entry: FeGa₁.₈₄Al₁.₁₆ | ML-estimated elastic stiffness constant C11 | 221 GPa
entry: Zr₂B | ML-estimated elastic stiffness constant C11 | 186 GPa
entry: Zn3CoSb2O9 | ML-estimated elastic stiffness constant C11 | 173 GPa
entry: SbAg | ML-estimated elastic stiffness constant C11 | 85 GPa